monoclinic Sr3Cd2Ag6Sn3Te2Se12 (P21/c, #14) / ML-r²SCAN+rVV10 shifted to the HSE06 gap / birefringence at long wavelengths: 0.117
orthorhombic SrMg2Ti2O7 (Imm2, #44) / ML-r²SCAN shifted to the HSE06 gap / Abbe number: 25.7
Ba3LaCuAs4 (P21/c), Cu vacancy, in the growth that favours it most / ML-r²SCAN with HSE06 band edges (remark: further charges may be stable) / formation energy with Fermi level at valence band top (charge +2): 0.80 eV
hexagonal LuZn3P3 (P63/mmc, #194) / ML-r²SCAN shifted to the HSE06 gap / refractive index at 589 nm (along c): 4.01
rhombohedral NiZrW3O12 (R-3, #148) / ML-HSE06 / net moment: 0.097 μB per atom
orthorhombic SrHfO3(010)/trigonal CaCd2Sb2(0001) interface / ML-r²SCAN+rVV10 / shortest distance across: 2.28 Å
tetragonal BaY2F8 (P4/mmm, #123) / ML-r²SCAN shifted to the HSE06 gap / estimated onset above band gap: 0.565 eV
orthorhombic MnPd2Si2 (Fmmm, #69) / ML-r²SCAN / plasmonic quality −ε1/ε2 at 633 nm: 0.04